Estimates, from a fitted model

Columns: ML-estimated electrical resistivity [μΩ·cm]; ML-estimated bulk modulus [GPa]; ML-estimated elastic modulus E [GPa]; ML-estimated heat of formation [eV/atom]; ML-estimated shear modulus [GPa]
TaSiP: 78 190 290 -0.72 121
ErVCrO: 220 128 160 -1.4 65
Hf3GeC2 (P63/mmc): 32 201 300 -1.0 126
Nb$_{5}$P$_{3}$S$_{7}$: 240 127 160 -1.1 65
FePW: 150 263 380 -0.42 149
Au$_{1.99}$Pd$_{0.01}$Pb$_{0.951}$: 38 95 63 -0.03 21.3
GaNi$_{2}$C: 39 165 160 -0.11 61
PrB2Pt2N: 110 215 220 -0.9 85